SrPmSbMo2O10 [C2/c]; ML-HSE06 hybrid DFT (remark: 4f levels left out); estimated band gap 4.27 eV
Al$_4$As$_4$CdS [I-4, #82]; ML-G0W0 with spin-orbit coupling; estimated band gap 2.63 eV
F$_5$MnRb$_2$ [P4/mmm, #123]; ML-HSE06 hybrid DFT; estimated band gap 4.15 eV
Cr$_3$IrO$_{12}$RhW$_2$ [P3, #143]; ML-HSE06 hybrid DFT; estimated band gap 2.21 eV